compound & symmetry & system & theory & result \\
\hline
SrCa2Mo3Pt9 & Imm2 & (100) surface & ML-RPBE & RPBE ΔE_ads(*O) -0.84 eV \\
Ir3P16Pd13 & P-3m1 & (10-10)-oriented surface & an ML model of the study of adsorption in HSE06+D4 (starting from r2SCAN+rVV10's structures) & E_ads of CO (HSE06+D4) -1.19 eV \\
GaPbPt4Y2 & P-3m1 & (0001)-oriented surface & ML-r²SCAN & r2SCAN-calculated adsorption energy E_ads for CH3 0.34 eV \\
GdCo2Sn & Pmma & (102) surface & an ML model of the study of adsorption in HSE06+D4 (starting from r2SCAN's structures) & E_ads of CO (HSE06+D4) -2.16 eV \\
Ag8Mg22Sc27Y & I4mm & (001)-oriented surface & an ML model of the study of adsorption in HSE06+D4 (starting from r2SCAN's structures) & E_ads of OH (HSE06+D4) -2.24 eV \\
Al3NiY3 & C2/m & (100)-oriented surface & ML-RPBE & RPBE adsorption energy of OH -1.99 eV \\
Ge3In7 & P-3 & (0001)-oriented surface & an ML model of the study of adsorption in HSE06+D4 (starting from r2SCAN+rVV10's structures) & E_ads(O) from HSE06+D4 0.72 eV \\
Cu2GeMg & Fm-3m & (110)-oriented surface & ML-RPBE & RPBE ΔE_ads(*S) -1.39 eV \\